According to ML-DFT (r2SCAN), NiP5Ti10 (P6/mmm) has a visible light transmittance of a 10 nm film of 23.9 %.
According to ML-r2SCAN+U, cobalt aluminate (Fd-3m) has a vibrational free energy at 50 K of 84.2 meV per atom.
At the ML-DFT (r2SCAN) level, Al2B8La3Mn3 (I41md) shows a R(450 nm) of 46.4 %.
At the ML-DFT (r2SCAN) level, Y2Rh3GaSi4 (P-4m2) shows a bandgap calculated with spin–orbit coupling (SOC) of 0.00 eV.
At the ML-DFT (r2SCAN) level, Ga2Sc (I41/amd) shows a bulk resistivity × electron mean free path of 14.8 ×10⁻¹⁶ Ω m².
At the ML-DFT (r2SCAN) level, In3O6W (P2/m) shows an absorptive part of the interband relative permittivity at 1.5 eV of 2.38.
At the ML-DFT (r2SCAN) level, Co4ScZn (F-43m) shows a d ln M/d ln V of 0.89.
According to ML-DFT (r2SCAN), Ba4IrMgPtSr (Amm2) has a LSPR quality factor −ε′/ε″ (λ = 633 nm) of 0.14.
At the ML-DFT (r2SCAN) level, BaCu2S5SrU (C2/m) shows a zone-center wavenumber νLO of the highest longitudinal mode of 335 cm^-1.
At the ML-DFT (r2SCAN) level, C5Ti2Y4 (C2/m) shows a density ρ of 4.87 g/cm³.
According to ML-DFT (r2SCAN), PtRaTe3Zn (P2/m) has a crystal binding energy relative to isolated atoms of 3.46 eV atom⁻¹.
According to ML-DFT (r2SCAN), Al8Mg5Sr4Zn5 (Immm) has an absorptive part of the interband relative permittivity at 2 eV of 28.0.
At the ML-DFT (r2SCAN) level, InIr3Sr8W9 (P4/mmm) shows a largest sphere-integrated spin magnetisation of 0.24 μB.
At the ML-DFT (r2SCAN) level, AlCaRhZn3 (Pmma) shows a smallest principal plasma frequency of 3.34 eV.
According to ML-r2SCAN+rVV10, Br2Pa (R3m) has a zone-center wavenumber νLO of the highest longitudinal mode of 185 cm^-1.
According to ML-DFT (r2SCAN), Cu3IrNi4Sn3Zn3 (P6/mmm) has an absorptive part of the interband relative permittivity at 0.75 eV of 43.4.